Surrogate-model predictions

Crystal & Method & Remark & Work of separation W$_{sep}$ [J/m2] \\
\hline
ErMg(100) [Pm$\bar{3}$m] covered by Zr$_2$Ni(101) [I4/mcm] & ML-estimated r²SCAN+rVV10 & - & 2.71 \\
YbHg(110) [Pm$\bar{3}$m] covered by Al(111) [Fm$\bar{3}$m] & ML-estimated r²SCAN+rVV10 & - & 1.88 \\
MgO$_2$H$_2$(0001) [P$\bar{3}$m1] covered by V$_2$Se$_9$(110) [C2/c] & ML-estimated r²SCAN+rVV10 & - & 0.23 \\
P63/mmc Be(0001) on R-3c InF3(01-12) & ML-estimated r²SCAN+rVV10 & this method failed a lab check: work of separation & 0.68 \\
Ir(111) bonded to LiCl(110) & ML-estimated r²SCAN+rVV10 & this method failed a lab check: a work of adhesion's change between two substrates & 0.63 \\
Fd-3m LaNi2(111) on Im-3m Fe(110) & ML-estimated r²SCAN+rVV10 & - & 2.91 \\
K(110) bonded to WO$_2$(100) & ML-estimated r²SCAN+rVV10 & this method has passed no lab check, and failed one on pairs that react & 0.83 \\
Nb$_2$GaC(0001) [P6$_3$/mmc] covered by IrO$_2$(100) [P4$_2$/mnm] & ML-estimated r²SCAN+rVV10 & - & 5.48 \\
ZnSnAs$_2$(110) [I$\bar{4}$2d] covered by Ru(10$\bar{1}$0) [P6$_3$/mmc] & ML-estimated r²SCAN+rVV10 & this method failed a lab check: work of separation & 2.81 \\
P63/mmc Co(10-10) on I4/mcm CoSn2(100) & ML-estimated r²SCAN+rVV10 & - & 2.54 \\
Ni$_2$Si(100) [Pnma] covered by CoAl(110) [Pm$\bar{3}$m] & ML-estimated r²SCAN+rVV10 & - & 3.78 \\
TiAl(101) bonded to Li-terminated LiAlO$_2$(101) & ML-estimated r²SCAN+rVV10 & this method failed a lab check: a work of adhesion's change between two substrates & 1.14 \\